Compound; Space group; Case; Theory; Remark; Result
LuMgBO4; Imma; -; ML-r²SCAN+rVV10; without LO-TO splitting; highest Γ-point phonon frequency 1029 1/cm
film of B1 KI (100) on cubic ThO2 (111), coincidence cell 3; -; -; ML-r²SCAN+rVV10 with HSE06 band edges; -; VBO (KI relative to ThO2) 0.8 eV
In2ScLa2K3O9; #2; -; ML-r²SCAN0; -; low-frequency dielectric constant 15
PtAs2; Pa-3; Sn on As's site; ML-HSE06; further charges may be stable; acceptor level (0/-) above Ev 0.0 eV
HfZr3O8; P1; N on O's site; ML-r²SCAN with HSE06 band edges; further charges may be stable; acceptor level (0/-) above Ev 2.1 eV
a-Ti–Te–S (9 at.% Ti, 23 at.% Te and 68 at.% S); -; -; ML-r²SCAN+rVV10; a learned potential made the glass; tensile modulus 17 GPa
amorphous SiO2/HfO2 with an oxide layer of 75% Sc and 25% La; -; -; ML-r2SCAN; "a learned potential made the glass; this method failed a lab check; the HfO2 is largely crystalline"; threshold voltage shift ΔVth -0.28 V
film of tetragonal ZnF2 (100) on tetragonal SrAu2O4 (112); -; -; ML-r²SCAN+rVV10 with HSE06 band edges; -; VBO (ZnF2 relative to SrAu2O4) -2.4 eV
film of rhombohedral BiAlO3 (11-20) on cubic CdF2 (110); -; -; ML-r²SCAN+rVV10 with HSE06 band edges; -; VBO (BiAlO3 relative to CdF2) 2.8 eV
Ti4PbS8; #166; (10-17) facet; ML-RPBE; -; energy of hydrogen adsorption with the revised Perdew–Burke–Ernzerhof (RPBE) functional 0.4 eV
ZrThBa2O6; #225; -; ML-r2SCAN; -; high-frequency relative permittivity 4.3
C17H20N2O; #1; -; ML-r²SCAN+rVV10; -; hole mass 10 m_0
Fm-3m GeTe(100) on I-42d AgAlTe2(101); -; -; ML-r²SCAN+rVV10; this method failed a lab check; ideal work of separation (W_sep) 0.4 J/m^2
Cu3ZrSc2; #123; -; ML-r2SCAN; -; plasma frequency 4.3 eV
FeCo3; Pm-3m; -; ML-r2SCAN; -; bulk resistivity at room temperature 4.5 uOhm cm
Co6La12Ca; #191; -; ML-r2SCAN; -; bulk modulus 29 GPa
P-3m1 Ag2F(10-10) on P213 RuGe(100); -; -; ML-r²SCAN+rVV10 with HSE06 band edges; this method failed a lab check; Ec − EF at the interface 0.4 eV
Al4ZrSc; #216; -; ML-r2SCAN; -; bulk modulus 108 GPa
BPON2; P21; neutral O vacancy, O-rich; ML-r²SCAN+U; -; ΔEf 5.1 eV
C11H9N3; #2; -; ML-DD-r²SCANH with spin-orbit coupling; -; estimated energy band gap 4.4 eV
Mn2Y2O5; #58; -; ML-r²SCAN+U; without LO-TO splitting; highest Γ-point phonon frequency 620 1/cm
Pt4Fe3; #148; (10-11) facet; ML-r2SCAN; -; work function 4.7 eV
V2CS2 (2L); -; -; ML-r²SCAN+rVV10; this method failed a lab check; work of adhesion (Wad) 0.40 J/m^2
Tl2FeSi3O9; P-1; -; ML-r²SCAN+U; -; bulk modulus 53 GPa
K2Zn6O7; Pnnm; neutral O vacancy, O-rich; ML-r2SCAN; -; ΔEf 3.8 eV
Ta27LiO27; #123; -; ML-r2SCAN; -; plasma frequency 3.1 eV
Mo2MgGeAs4; #82; -; ML-r²SCANh; -; high-frequency relative permittivity 17
CeYS3; Pnma; -; ML-r2SCAN; -; estimated energy band gap 0.4 eV
largely disordered Al/amorphous ZrO2, interfacial oxygen 7 nm⁻²; -; -; ML-r2SCAN; a learned potential made the glass; unrelaxed work of adhesion 3.7 J/m^2
Sn4ThGe4O14; #85; -; ML-r2SCAN; -; optical dielectric constant calculated with r2SCAN 4.4
a-SiLaYON (19.6 at.% Si, 15.7 at.% La, 3.9 at.% Y, 45 at.% O and 15.8 at.% N); -; -; ML-r2SCAN; a learned potential made the glass; formation energy E_f -2.8 eV/atom
Al3AsS3; #31; (100) facet; ML-r²SCAN+rVV10; -; VBM depth below vacuum 6.2 eV